{"formula": "a-SiO2-Al2O3-TiO2 (molar ratio 91.7:4.2:4.2)", "xc": "an ML model of a learned potential", "density [g/cm³]": 2.2}
{"formula": "a-Ge53Te25Ga12S10", "xc": "an ML model of a learned potential", "density [g/cm³]": 4.9}
{"formula": "amorphous Si65Sr20Mg15 oxide", "xc": "an ML model of a learned potential", "density [g/cm³]": 2.9}
{"formula": "a-S25Se75", "xc": "an ML model of a learned potential", "density [g/cm³]": 3.6}
{"formula": "a-Se59Ge25Si16", "xc": "an ML model of a learned potential", "density [g/cm³]": 3.9}
{"formula": "a-Se59As28S8Ge5", "xc": "an ML model of a learned potential", "density [g/cm³]": 4.0}
{"formula": "Si25Mg15.3O48.3N11.3 glass", "xc": "an ML model of a learned potential", "density [g/cm³]": 2.7}
{"formula": "amorphous Al50Si27Y15Ti8 oxide", "xc": "an ML model of a learned potential", "density [g/cm³]": 3.1}